Estimated by a model fitted to DFT

formula	method	remark	work of interfacial separation [J m⁻²]
cubic ScPd3(111) deposited on cubic Pd3Sn(111)	surrogate r²SCAN+rVV10	-	3.53
hexagonal AuSn(10-11) deposited on cubic PbS(100)	surrogate r²SCAN+rVV10	this method failed a lab check: work of separation	0.76
tetragonal HfSiS(001) deposited on hexagonal Nb2AlC(0001)	surrogate r²SCAN+rVV10	-	2.69
tetragonal CoGa3(001) deposited on tetragonal MgH2(110)	surrogate r²SCAN+rVV10	this method failed a lab check: work of separation	1.55